ML estimates.

crystal  symmetry  case  method  remark  result
Fe2NpGe2  I4/mmm  -  ML-r2SCAN meta-GGA  -  ωp 2.87 eV
amorphous silicon lead boron oxynitride (Pb/(Si+Pb+B) = 0.24, B/(Si+Pb+B) = 0.22, N/(N+O) = 0.58)  -  -  ML-r2SCAN+rVV10  a learned potential made the glass  Young's modulus (Y) 94 GPa
β-Ga2O3(100) contacted by Ca5Si3  -  -  ML-r2SCAN meta-GGA  -  interfacial energy -2.98 J/m^2
Cd3Te2Se  Cc  absolute temperature 300 K  ML-r2SCAN+rVV10  -  isotope-pure lattice thermal conductivity (LTC) 3.4 W/m·K
BaGeP2  I-42d  -  ML-HSEsol  without LO-TO splitting  ω_max(Γ) 387 cm⁻¹
LaAlO3/YAlO3 on AgNbO3(001)  -  -  an ML model of a dielectric-dependent hybrid+SOC  this method failed a lab check  valence-band edge of LaAlO3 above that of YAlO3 0.27 eV
NiPtCa  Pnma  (210) surface plane  ML-r2SCAN meta-GGA  -  surface formation energy 1.15 J/m^2
nickel monosilicide  Pm-3m  -  ML-DFT (PBEsol)  -  room-temperature resistivity 22.8 μΩ cm